- Zr3IrGa5 in P-62m: ML-r²SCAN permittivity at 633 nm (ε2) 23.8
- La11Mo5 in Pm-3m: ML-r²SCAN permittivity at 633 nm (ε2) 26.1
- Sc2HfIr3 in P3m1: ML-r²SCAN permittivity at 633 nm (ε2) 19.0
- La3RuAg in C2/m: ML-r²SCAN permittivity at 633 nm (ε2) 20.7
- C3NiAg2In3 in P-62m: ML-r²SCAN permittivity at 633 nm (ε2) 14.2
- La2CoNi2 in C2/m: ML-r²SCAN permittivity at 633 nm (ε2) 24.4
- SrPt5Mn2 in Immm: ML-r²SCAN permittivity at 633 nm (ε2) 23.2
- Al2Mg in P-3m1: ML-r²SCAN permittivity at 633 nm (ε2) 26.0
- Ba2RhPt in P21/m: ML-r²SCAN permittivity at 633 nm (ε2) 14.0
- TiRu2Ir in P1: ML-r²SCAN permittivity at 633 nm (ε2) 43.1
- Ca2O in P-3m1: ML-r²SCAN+rVV10 permittivity at 633 nm (ε2) 2.3
- Sc2YAlC in P4/mmm: ML-r²SCAN permittivity at 633 nm (ε2) 17.0